1. Rb2PuO2Cl4 (space group C2/m): ML-r²SCAN+rVV10 heat of formation with spin-orbit effects included -2.35 eV atom⁻¹
2. PdMn<sub>3</sub>As (space group Pm-3m, cubic): ML-DFT (r2SCAN) reflectance R(λ<sub>dip</sub>) 44.2 %
3. Pm-3m SrZrO3(100) on C2/c Nb2O5(001): ML-r²SCAN+rVV10 interface dipole potential step ΔV -1.85 eV
4. Y<sub>6</sub>Zr<sub>9</sub>Te<sub>5</sub>Pt<sub>3</sub>Se<sub>6</sub> (space group C2, monoclinic): ML-DFT (r2SCAN) DOS at the Fermi level (SOC included) 0.423 per eV per atom
5. Mg2MnSbO6 (space group P-1), at 300 K: ML-r²SCAN+U constant-volume volumetric heat capacity ρc_v 2.87 MJ/(m³ K)
6. Rb<sub>4</sub>Hf<sub>2</sub>O<sub>2</sub>F<sub>10</sub> (space group C2/m, monoclinic): ML-DFT (r2SCAN) stiffness coefficient c<sub>44</sub> 14.3 GPa
7. LaSi (space group Cmcm): ML-r²SCAN+rVV10 calculated density 5.41 g/cm³
8. InGa<sub>2</sub>As<sub>3</sub>O<sub>12</sub> (space group C2, monoclinic), T = 300 K: ML-r²SCAN+U lattice thermal conductivity along the c axis 2.08 W/(m K)